These calculated values have been blurred a little, so none is exact

compound	space group	case	theory	remark	result
monoclinic ZrO2	P21/c	Nb on Zr's site next to a vacancy of Zr	approximate HSE06	the host may rearrange around Nb_Zr–v_Zr(0)	(0/3-) charge transition level above the VBM 1.75 eV
rhombohedral yttrium oxyfluoride	-	migration of the Co interstitial, +1 charge state, unpaired electrons: 2	approximate r2SCAN	In r2SCAN the search met a form with two or more host atoms on other elements' sites, 1.6 eV under the path's top	migration energy in the (0 0 1) plane 1.71 eV
β-Si3N4	P63/m	Al on Si's site next to Ti on Si's site	approximate HSE06	-	E_bind ((Al(Si)-Ti(Si))^- from Al(Si)^- + Ti(Si)^0, energy released on pairing) -0.17 eV
Si	Fd-3m	B migration by the interstitial mechanism, diamond-cubic, charge +1	approximate HSE06	-	migration barrier in all three dimensions 0.75 eV
InGaAs2	P-4m2	Mo migration by the interstitial mechanism, ordered zinc-blende, charge +2, unpaired electrons: 2	approximate r2SCAN	The search reached its limit of time before it had tried every likely hop, so a lower path is likelier than usual; If the spin changes on the way, to 4 unpaired electrons, the barrier in r2SCAN could be as low as 0.62 eV; If the spin changes on the way, to 4 unpaired electrons, the barrier in HSE06 could be as low as 0.62 eV	migration energy in the (0 0 1) plane 0.92 eV
sphalerite-type cadmium telluride	-	complex of a Cl dopant on a Te site and a missing Cd atom (Cl(Te)–V(Cd))	approximate HSE06	-	(+/-) charge transition level above the VBM 0.83 eV
wurtzite AlN	P63mc	B on Al's site next to C on N's site	approximate HSE06	-	E_bind (neutral pair from neutral constituents, energy released on pairing) 1.24 eV
bixbyite indium sesquioxide	-	complex of a C dopant on an O site and a Hf dopant on an In site (C(O)–Hf(In))	approximate HSE06	C_O–Hf_In(+2) has rearranged away from the named sites	(2+/0) charge transition level above the VBM 2.48 eV
cubic diamond (carbon)	-	complex of substitutional S and substitutional S (S(C)–S(C))	approximate HSE06	S_C–S_C(+3) may not be converged	(3+/2+) charge transition level below the CBM 5.31 eV
zircon-type hafnium orthosilicate	-	complex of a Ti dopant on a Hf site and an interstitial H atom (Ti(Hf)–H(i))	approximate HSE06	-	E_bind (Fermi level in the middle of the gap, energy released on pairing) 0.77 eV
2H-tungsten diselenide	P6_3/mmc, #194	complex of a Mo dopant on a W site and an interstitial H atom (Mo(W)–H(i))	approximate HSE06	-	(+/0) charge transition level below the CBM 0.69 eV
monoclinic HfO2	P21/c	Al on Hf's site next to F on O's site	approximate HSE06	-	E_bind ((Al(Hf)-F(O))^+ from Al(Hf)^0 + F(O)^+, energy released on pairing) 0.36 eV